Surrogate-model predictions for real and hypothetical materials (not first-principles results).

We ran ML-r²SCAN on B9C2N9 in Pm (at 300 K) and found that its k_L (no isotope scattering) is 232 W/m·K. We ran ML-r2SCAN+rVV10 on Pm-3n Nb3Te(110) on Pm-3m SrTiO3(110) (remark: this method failed a lab check) and found that its interface separation energy is 2.48 J m⁻². We ran an ML model of a dielectric-dependent hybrid+SOC on a SrHfO3/La0.5Bi0.5Al0.25Sc0.75O3 heterostructure, strained to AgTaO3 (001) (remark: this method failed a lab check) and found that its E_c(La0.5Bi0.5Al0.25Sc0.75O3) - E_c(SrHfO3) is -1.34 eV. When In0.5Ga0.5As/Zn0.375Cd0.625Se0.9375Te0.0625 on AlAs(001) is calculated with ML-HSE06+SOC (remark: this method failed a lab check), the E_v(In0.5Ga0.5As) - E_v(Zn0.375Cd0.625Se0.9375Te0.0625) is 0.71 eV.